Predictions of a model fitted to DFT for real and hypothetical materials (not calculations).

Nb3Rh on amorphous Al2O3 was studied in ML-r²SCAN (remark: a learned potential made the glass), where its work of adhesion W_ad for rigid separation equals 2.57 J m⁻².
Within ML-r²SCAN, crystalline V₃YN₄ deposited on amorphous ZrO₂ (remark: a learned potential made the glass) is found to have a work of adhesion W_ad for rigid separation of 2.15 J m⁻².
Within ML-r²SCAN, CrMn deposited on amorphous Al₂O₃ (remark: a learned potential made the glass) is found to have a work of adhesion W_ad for rigid separation of 2.41 J m⁻².
largely disordered TaZr deposited on amorphous HfSiO₄ was studied in ML-r²SCAN (remark: a learned potential made the glass), where its work of adhesion W_ad for rigid separation equals 3.09 J m⁻².
Within ML-r²SCAN, Ru₃Sr deposited on amorphous HfO₂, with 2 O/nm² at the interface (remark: a learned potential made the glass) is found to have a work of adhesion W_ad for rigid separation of 2.67 J m⁻².
Within ML-r²SCAN, OsTc deposited on amorphous Al₂O₃ (remark: a learned potential made the glass) is found to have a work of adhesion W_ad for rigid separation of 2.01 J m⁻².
Within ML-r²SCAN, CoPt deposited on amorphous HfO₂, with 4.5 O/nm² at the interface (remark: a learned potential made the glass) is found to have a work of adhesion W_ad for rigid separation of 2.45 J m⁻².
Within ML-r²SCAN, crystalline IrWC₂ deposited on amorphous ZrO₂ (remark: a learned potential made the glass) is found to have a work of adhesion W_ad for rigid separation of 1.74 J m⁻².